Surrogate-model predictions

At the ML-estimated r2SCAN+rVV10 level, ZnF2(101) [P4_2/mnm]/ScCl3(0001) [R-3] shows a work of separation of 0.21 J/m².
According to ML-estimated r2SCAN+rVV10, PdCu3(111) [Pm-3m]/PrMg2(111) [Fd-3m] has a work of separation of 2.61 J/m².
According to ML-estimated r2SCAN+rVV10, Fd-3m Bi2Ir2O7(111) on Cmcm CaSO4(100) (remark: this method failed a lab check: work of separation) has a work of separation of 0.93 J/m².
According to ML-estimated r2SCAN+rVV10, Zr3O(0001) [R-3c]/BaNbO3(111) [Pm-3m] has a work of separation of 2.72 J/m².
At the ML-estimated r2SCAN+rVV10 level, Ca2AsI(10-14) [R-3m]/In4Te3(010) [Pnnm] shows a work of separation of 0.36 J/m².
According to ML-estimated r2SCAN+rVV10, Zr2Ni(211) [I4/mcm]/TaB(010) [Cmcm] has a work of separation of 4.71 J/m².
According to ML-estimated r2SCAN+rVV10, I4/mmm Gd2BiO2(103) on Pnnm NiSb2(010) has a work of separation of 0.87 J/m².
At the ML-estimated r2SCAN+rVV10 level, P4/mmm CoPt(101) on P-3m1 MgAl2C2(0001) (remark: this method failed a lab check: work of separation) shows a work of separation of 2.17 J/m².
According to ML-estimated r2SCAN+rVV10, Ti9Se2(010) [Pbam]/YPd3(110) [Pm-3m] has a work of separation of 2.99 J/m².
At the ML-estimated r2SCAN+rVV10 level, ScGe(010) [Cmcm]/Li2AgSb(110) [F-43m] (remark: this method failed a lab check: work of separation) shows a work of separation of 1.17 J/m².
At the ML-estimated r2SCAN+rVV10 level, Pd3B(001) [Pnma]/FeSi(110) [P2_13] (remark: this method failed a lab check: work of separation) shows a work of separation of 3.54 J/m².
At the ML-estimated r2SCAN+rVV10 level, CoGe(110) [C2/m]/Pt(111) [Fm-3m] shows a work of separation of 3.86 J/m².
According to ML-estimated r2SCAN+rVV10, TiIr3(110) [Pm-3m]/Cu3Au(110) [Pm-3m] has a work of separation of 4.95 J/m².
At the ML-estimated r2SCAN+rVV10 level, Cu2SnTe3(010) [Imm2]/Sb2Te(0001) [P-3m1] shows a work of separation of 0.26 J/m².
According to ML-estimated r2SCAN+rVV10, CdGeAs2(100) [I-42d]/ZnGa2Te4(100) [I-4] has a work of separation of 1.23 J/m².
At the ML-estimated r2SCAN+rVV10 level, BaMoO3(111) [Pm-3m]/BaBr2(001) [Pnma] (remark: this method failed a lab check: work of separation) shows a work of separation of 0.94 J/m².